ML-DFT-r2SCAN gives RuCuZn$_4$ (C2/m, monoclinic) an interband ε2 (1 eV) of 29.